Estimates for ideal, clean interfaces

{"compound": "Pm-3m ThRh3(110) on Im-3m Li(100)", "method": "ML-predicted r2SCAN+rVV10", "work of separation [J/m2]": 2.77}
{"compound": "Ce(001) on TiAl-ended Ti3AlC(001) (antiperovskite structure)", "method": "ML-predicted r2SCAN+rVV10", "remark": "this method has passed no lab check, and failed one on pairs that react", "work of separation [J/m2]": 2.4}
{"compound": "Ir(001) on Al-ended Ti2AlC(0001) (211 MAX structure)", "method": "ML-predicted r2SCAN+rVV10", "remark": "this method has passed no lab check, and failed one on pairs that react", "work of separation [J/m2]": 5.83}
{"compound": "film of L12 NbIr3 (111) on rhombohedral NaBiO3 (0001)", "method": "ML-predicted r2SCAN+rVV10", "remark": "this method failed a lab check: work of separation", "work of separation [J/m2]": 3.97}
{"compound": "film of cubic Ba3SnO (100) on cubic ZrOS (100)", "method": "ML-predicted r2SCAN+rVV10", "remark": "this method failed a lab check: work of separation", "work of separation [J/m2]": 2.59}
{"compound": "film of hexagonal Zr (0001) on antifluorite Rh2P (110)", "method": "ML-predicted r2SCAN+rVV10", "work of separation [J/m2]": 4.33}
{"compound": "film of tetragonal CrO2 (100) on orthorhombic Sr3P4 (110)", "method": "ML-predicted r2SCAN+rVV10", "remark": "this method failed a lab check: work of separation", "work of separation [J/m2]": 1.52}
{"compound": "film of orthorhombic CoAsS (010) on cubic ZnS (110)", "method": "ML-predicted r2SCAN+rVV10", "work of separation [J/m2]": 0.3}